The numbers that follow are not calculations or measurements: all are machine-learned estimates of what the specified method would give. Some random noise has been added.

For a single F interstitial at the buried interface of YIn-covered Si(111) (remark: an idealized interface), the segregation energy (best interface site versus semiconductor bulk, negative values favour pile-up) expected from estimated r2SCAN is -3.3 eV.
System: interstitial F at the interface of Ge(001) with an overlayer of Mo8P5 (relaxed from COD 1527600) (remark: an idealized interface); functional: estimated r2SCAN; segregation energy per dopant atom: about -1.1 eV.
This section concerns the NiSi/Ge(001) heterointerface hosting Ru at an interstitial site (remark: an idealized interface), whose best-site segregation energy (interface minus semiconductor interior) in estimated r2SCAN is -3.0 eV.
Checked the estimated r2SCAN segregation energy per atom (most stable interface position minus a position inside the semiconductor) for an extra O atom between lattice sites at the interface between ScAl3 and SiGe(001) (remark: an idealized interface) and got about -2.04 eV.
For the dopant segregation energy (best interface site relative to the semiconductor interior, negative if the interface is preferred) of interstitial Pt located at the Si(110)/PtGe2 boundary (remark: an idealized interface), estimated r2SCAN yields -1.8 eV.
In estimated r2SCAN, the segregation energy (energy change on moving the dopant from inside the semiconductor to its most stable interface site) associated with an extra Cu atom between lattice sites at the boundary between Si(110) and a film of HfZn2 (remark: an idealized interface) is -1.4 eV.
Our estimated r2SCAN estimate of the interface segregation energy (lowest-energy interface site minus semiconductor bulk site) for B substituting for Si in the interfacial region of Nb3Ir (relaxed from COD 4124664)/Si(111) (remark: an idealized interface) is -1.0 eV.
The dopant segregation energy (positive if the dopant prefers the semiconductor interior to every interface site) obtained with estimated r2SCAN for a substitutional Be atom placed at the IrSn2-on-Si(110) interface (remark: an idealized interface) is -1.9 eV.
Question: For In occupying one Si site at the interface of VH2 on Si(001) (remark: an idealized interface), what is the segregation energy per atom (most stable interface position minus a position inside the semiconductor) in estimated r2SCAN? Answer: about -1.69 eV.
This section concerns Be on the Si sublattice where YGa6 (relaxed from COD 1523759) meets Si(111) (remark: an idealized interface), whose segregation energy (energy change on moving the dopant from inside the semiconductor to its most stable interface site) in estimated r2SCAN is about -1.2 eV.
We consider Ru at an interstitial site at the interface that Ge(001) forms with LaSi (remark: an idealized interface), for which the estimated r2SCAN segregation energy (best interface site versus semiconductor bulk, negative values favour pile-up) is -2.8 eV.
For the As-on-Si substitution at the junction of Pt and Si(111) (remark: an idealized interface), estimated r2SCAN gives the dopant segregation energy (positive if the dopant prefers the semiconductor interior to every interface site) as about -1.0 eV.
System: Ti on Ge(110) with a single Pt interstitial at the interface (remark: an idealized interface); functional: estimated r2SCAN; segregation energy (minimum dopant energy over interface sites minus its energy within the semiconductor): -3.4 eV.
Note on a single Hf interstitial at the junction of Bi and Si(001) (remark: an idealized interface): segregation energy (minimum dopant energy over interface sites minus its energy within the semiconductor) with estimated r2SCAN is -1.3 eV.
The estimated r2SCAN value of the interface segregation energy (lowest-energy interface site minus semiconductor bulk site) for a substitutional Ga atom where Au meets SiGe(001) (remark: an idealized interface) is -0.36 eV.
